# ML estimates for materials that may not exist (not first-principles results)

Task: estimate the ML-r2SCAN+rVV10 result for GdTaO4(001) [P2/c] on a MoSe2(0001) [P63/mmc] substrate.
Answer: shortest distance across the interface 3.04 Å

Task: estimate the ML-r2SCAN+rVV10 result for P63/mmc Zr2InN(0001) on F-43m AlP(110).
Answer: shortest distance across the interface 2.58 Å

Q: What does ML-r2SCAN+rVV10 give for NdCd(110) [Pm-3m] on a CuInS2(101) [I-42d] substrate?
A: The shortest distance across the interface is 2.63 Å.

Q: What does ML-r2SCAN+rVV10 give for P63mc CdS(11-20) on Fm-3m Cu(100)?
A: The shortest distance across the interface is 2.28 Å.

Q: What does ML-r2SCAN+rVV10 give for Fm-3m K2Te(111) on F-43m GaAs(110)?
A: The shortest distance across the interface is 3.27 Å.

Task: estimate the ML-r2SCAN+rVV10 result for I4/mmm Ba3In2O6(001) on P42/mbc PdSe(001).
Answer: shortest distance across the interface 2.01 Å

Task: estimate the ML-r2SCAN+rVV10 result for P-43n Ag3PO4(110) on F-43m GaP(110).
Answer: shortest distance across the interface 1.87 Å

Task: estimate the ML-r2SCAN+rVV10 result for HoTe(100) [Fm-3m] on a Hf3Si2(100) [P4/mbm] substrate.
Answer: shortest distance across the interface 2.73 Å

Q: What does ML-r2SCAN+rVV10 give for NbGa3(001) [I4/mmm] on a Si(111) [Fd-3m] substrate, coincidence cell 2?
A: The shortest distance across the interface is 2.46 Å.

Q: What does ML-r2SCAN+rVV10 give for IrGe(011) [Pnma] on a SrV2O6(100) [Pnma] substrate?
A: The shortest distance across the interface is 1.84 Å.

Task: estimate the ML-r2SCAN+rVV10 result for P-3m1 La2O3(01-11) on Immm K2PtS2(001).
Answer: shortest distance across the interface 2.54 Å

Q: What does ML-r2SCAN+rVV10 give for Bi12GeO20(110) [I23] on an AlSb(100) [F-43m] substrate?
A: The shortest distance across the interface is 1.74 Å.

Task: estimate the ML-r2SCAN+rVV10 result for HoTl(110) [Pm-3m] on a Si(100) [Fd-3m] substrate, coincidence cell 2.
Answer: shortest distance across the interface 2.71 Å

Task: estimate the ML-r2SCAN+rVV10 result for TlCl(110) [Pm-3m] on a Ba3W2O9(11-23) [R-3c] substrate, coincidence cell 2.
Answer: shortest distance across the interface 2.55 Å

Q: What does ML-r2SCAN+rVV10 give for AlInN2(100) [Pmc21] [wurtzite (11-20)] on a Ga4GeO8(20-1) [C2/m] substrate?
A: The shortest distance across the interface is 1.82 Å.

Task: estimate the ML-r2SCAN+rVV10 result for Ru2B3(10-12) [P63/mmc] on a LiZnP(110) [F-43m] substrate, coincidence cell 2.
Answer: shortest distance across the interface 1.94 Å

Task: estimate the ML-r2SCAN+rVV10 result for SrCN2(01-12) [R-3m] on a LuVO4(100) [I41/amd] substrate.
Answer: shortest distance across the interface 2.34 Å

Task: estimate the ML-r2SCAN+rVV10 result for Fd-3m Si(110) on P6322 BaAl2O4(0001).
Answer: shortest distance across the interface 1.74 Å

Task: estimate the ML-r2SCAN+rVV10 result for OsP2(101) [Pnnm] on a Pt4O(001) [P-421c] substrate.
Answer: shortest distance across the interface 2.30 Å

Q: What does ML-r2SCAN+rVV10 give for I41/amd HfSiO4(110) on P-4m2 AlInAs2(100) [zincblende (110)]?
A: The shortest distance across the interface is 1.81 Å.

Q: What does ML-r2SCAN+rVV10 give for NiSi2(111) [Fm-3m] on an As2Se3(010) [P21/c] substrate?
A: The shortest distance across the interface is 2.44 Å.

Task: estimate the ML-r2SCAN+rVV10 result for AuSn(10-11) [P63/mmc] on a ScS(100) [Fm-3m] substrate.
Answer: shortest distance across the interface 2.70 Å

Q: What does ML-r2SCAN+rVV10 give for Cu3Sn(100) [Pmmn] on a Ti(0001) [P63/mmc] substrate?
A: The shortest distance across the interface is 2.59 Å.

Task: estimate the ML-r2SCAN+rVV10 result for KBr(100) [Fm-3m] on a MgAg(100) [Pm-3m] substrate.
Answer: shortest distance across the interface 2.83 Å